Neural-network predictions for real and hypothetical materials

amorphous As16Sb12Si9Te63 was studied in an ML model of a learned potential, where its mass per unit volume equals 5.34 g/cm3.

Within ML-HSE06 + SOC, the CdMgS (Cd fraction 0.1875)–AlAs heterointerface on a (001) GaAs substrate (remark: this method failed a lab check) is found to have a VBM of Cd$_{0.1875}$Mg$_{0.8125}$S relative to AlAs of -1.92 eV.

Within ML-r²SCAN, Tl dissolved in Ag at 450 K is found to have a segregation free energy at grain boundaries (ΔF$_{seg}$) of -0.27 eV.

Ti$_4$VFe$_5$Sb$_5$ (Im$\bar{3}$m) was studied in ML-r²SCAN, where its free-carrier plasma frequency equals 1.83 eV.

the (101) Cs$_4$Ba$_2$Ti$_2$Se$_5$S$_5$ surface (Pnma) was studied in ML-RPBE, where its DFT (RPBE) adsorption energy for H* equals 0.17 eV.

Ni/Mo site exchange in Co$_2$Ni$_4$MoWO$_{12}$ (R3) (charge: 0) was studied in ML-r²SCAN, where its total energy change on exchanging the positions of two nearby atoms equals 2.14 eV.

Molybdenum substituting for vanadium (Mo$_\text{V}$) in bismuth vanadate (I4$_1$/amd) (at the defect's most favorable μ limit) was studied in ML-r2SCAN with HSE06 band edges (remark: further charges may be stable), where its midgap formation energy equals -0.80 eV.

Within ML-r²SCAN, SrAuZn$_2$In (Imm2) is found to have a bulk modulus K of 61 GPa.

Within ML-r²SCAN, InP(100) covered by TiNi is found to have an areal energy density of the interface of -0.43 J/m^2.

Within ML-HSE06 + SOC, the GaSb–Zn$_{0.0625}$Cd$_{0.25}$Mg$_{0.6875}$Se heterointerface on a (001) InP substrate (remark: this method failed a lab check) is found to have a VBM of GaSb relative to Zn$_{0.0625}$Cd$_{0.25}$Mg$_{0.6875}$Se of 2.28 eV.

Within ML-r2SCAN with HSE06's shift, Ta$_{21.4}$Mg$_{6.4}$Hf$_{4.1}$O$_{68.1}$ glass (remark: a learned potential made the glass; this method failed a lab check) is found to have an estimated Tauc gap of 4.79 eV.

Within ML-HSE06, TlCuIn$_2$Te$_4$ (I$\bar{4}$) is found to have an estimated VBM–CBM gap of 0.82 eV.